Values estimated by a neural network for possibly hypothetical materials (not simulated directly)

formula, functional, remark, electron barrier from the first layer into the second [eV]
LaScO3/La0.5Bi0.5ScO3 heterostructure (substrate: PrScO3(001)), an ML model of a dielectric-dependent hybrid + spin-orbit coupling, this method failed a lab check, -1.58